Task: estimate the ML-r²SCAN+rVV10 result for Na2Si2Sn5O11 (space group P3221) (remark: without LO-TO splitting).
Answer: highest Γ-point phonon frequency 968 cm^-1

Q: What does ML-DFT-r2SCAN give for the titanium boride TiB$_{2}$ (space group P6/mmm) (remark: without LO-TO splitting)?
A: The highest Γ-point phonon frequency is 871 cm^-1.

Task: estimate the ML-r²SCAN+U result for the manganese thorium oxide Mn$_{2}$ThO$_{6}$ (space group P-31m) (remark: without LO-TO splitting).
Answer: highest Γ-point phonon frequency 714 cm^-1

Q: What does ML-r²SCAN+U give for AgFe$_{3}$(TeO$_{4}$)$_{2}$(OH)$_{6}$ (space group R-3m) (remark: without LO-TO splitting)?
A: The highest Γ-point phonon frequency is 3583 cm^-1.

Q: What does ML-r²SCAN+U give for V$_{2}$(AsB$_{4}$)$_{3}$ (space group P-1) (remark: without LO-TO splitting)?
A: The highest Γ-point phonon frequency is 1029 cm^-1.

Q: What does ML-r²SCANh give for Zr$_{3}$Ga$_{12}$B$_{2}$O$_{27}$ (space group Pnma) (remark: without LO-TO splitting)?
A: The highest Γ-point phonon frequency is 1127 cm^-1.

Task: estimate the ML-DFT-r2SCAN result for K2Pd(SeO4)2 (space group P-1) (remark: without LO-TO splitting).
Answer: highest Γ-point phonon frequency 928 cm^-1

Q: What does ML-r²SCAN+rVV10 give for the titanium tin sulfide TiSnS$_{4}$ (space group Pmmm) (remark: without LO-TO splitting)?
A: The highest Γ-point phonon frequency is 376 cm^-1.

Task: estimate the ML-r²SCAN+rVV10 result for the strontium magnesium antimonide Sr$_{2}$Mg$_{2}$Sb$_{3}$ (space group C2/m) (remark: without LO-TO splitting).
Answer: highest Γ-point phonon frequency 276 cm^-1

Q: What does ML-DFT-r2SCAN give for Fr$_{3}$Rb$_{2}$IO$_{6}$ (space group C2/m) (remark: without LO-TO splitting)?
A: The highest Γ-point phonon frequency is 615 cm^-1.

Task: estimate the ML-r²SCAN+rVV10 result for the lithium zinc silver fluoride Li$_{2}$Zn$_{3}$Ag$_{4}$F$_{12}$ (space group Pn-3m) (remark: without LO-TO splitting).
Answer: highest Γ-point phonon frequency 523 cm^-1

Task: estimate the ML-DFT-r2SCAN result for the gadolinium tantalum oxide GdTaO$_{4}$ (space group Cmcm) (remark: without LO-TO splitting).
Answer: highest Γ-point phonon frequency 876 cm^-1

Q: What does ML-r²SCAN+rVV10 give for intermetallic Mn$_{2}$Bi$_{3}$ (space group Immm) (remark: without LO-TO splitting)?
A: The highest Γ-point phonon frequency is 180 cm^-1.

Q: What does ML-DFT-r2SCAN give for Ag$_{3}$GeF$_{7}$ (space group Pmc2$_{1}$) (remark: without LO-TO splitting)?
A: The highest Γ-point phonon frequency is 631 cm^-1.

Q: What does ML-DFT-r2SCAN give for K$_{2}$AcGe$_{4}$O$_{10}$F (space group I4/m) (remark: without LO-TO splitting)?
A: The highest Γ-point phonon frequency is 888 cm^-1.

Q: What does ML-DFT-r2SCAN give for Ca$_{4}$MgCuC$_{6}$O$_{18}$ (space group P-1) (remark: without LO-TO splitting)?
A: The highest Γ-point phonon frequency is 1584 cm^-1.

Task: estimate the ML-r²SCAN+rVV10 result for Ca4Sn4Te7Se (space group I4mm) (remark: without LO-TO splitting).
Answer: highest Γ-point phonon frequency 197 cm^-1

Task: estimate the ML-HSE06+D3 result for CsKNa$_{4}$P$_{2}$Se$_{8}$ (space group I-42m) (remark: without LO-TO splitting).
Answer: highest Γ-point phonon frequency 437 cm^-1

Task: estimate the ML-DFT-r2SCAN result for the silver palladium chloride Ag$_{2}$PdCl$_{4}$ (space group Cmce) (remark: without LO-TO splitting).
Answer: highest Γ-point phonon frequency 325 cm^-1

Task: estimate the ML-r²SCANh result for Na$_{7}$Nb$_{7}$SeO$_{24}$ (space group R3) (remark: without LO-TO splitting).
Answer: highest Γ-point phonon frequency 925 cm^-1

Q: What does ML-DFT-r2SCAN give for BaSr6Cu2SbF6 (space group R-3m) (remark: without LO-TO splitting)?
A: The highest Γ-point phonon frequency is 282 cm^-1.

Task: estimate the ML-DFT-r2SCAN result for PdAsS (space group P213) (remark: without LO-TO splitting).
Answer: highest Γ-point phonon frequency 333 cm^-1

Task: estimate the ML-DFT-r2SCAN result for CsGaSiO$_{4}$ (space group P6$_{3}$) (remark: without LO-TO splitting).
Answer: highest Γ-point phonon frequency 1058 cm^-1

Task: estimate the ML-r²SCAN+U+rVV10 result for CaLa3Mn2TiNbO12 (space group P21) (remark: without LO-TO splitting).
Answer: highest Γ-point phonon frequency 737 cm^-1

Task: estimate the ML-r²SCAN+U result for SrMgCo(AsO$_{4}$)$_{2}$ (space group P-1) (remark: without LO-TO splitting).
Answer: highest Γ-point phonon frequency 892 cm^-1

Task: estimate the ML-r²SCAN+rVV10 result for AsAlSe$_{2}$ (space group P4$_{2}$/m) (remark: without LO-TO splitting).
Answer: highest Γ-point phonon frequency 429 cm^-1

Q: What does ML-DFT-r2SCAN give for ZnSiO3 (space group P-1) (remark: without LO-TO splitting)?
A: The highest Γ-point phonon frequency is 1087 cm^-1.

Q: What does ML-r²SCAN+U give for the beryllium gallium oxide BeGa$_{2}$O$_{4}$ (space group Pnma) (remark: without LO-TO splitting)?
A: The highest Γ-point phonon frequency is 942 cm^-1.

Task: estimate the ML-DFT-r2SCAN result for V$_{2}$O$_{3}$(SO$_{4}$)$_{2}$ (space group C2/c) (remark: without LO-TO splitting).
Answer: highest Γ-point phonon frequency 1330 cm^-1

Q: What does ML-DFT-r2SCAN give for the gadolinium gold oxide Gd$_{11}$Au$_{5}$O$_{24}$ (space group C2) (remark: without LO-TO splitting)?
A: The highest Γ-point phonon frequency is 643 cm^-1.

Task: estimate the ML-DFT-r2SCAN result for the barium indium rhenium oxide BaInReO$_{6}$ (space group P-31c) (remark: without LO-TO splitting).
Answer: highest Γ-point phonon frequency 772 cm^-1

Q: What does ML-r²SCAN+rVV10 give for the magnesium beryllium selenide MgBeSe$_{2}$ (space group P-4m2) (remark: without LO-TO splitting)?
A: The highest Γ-point phonon frequency is 479 cm^-1.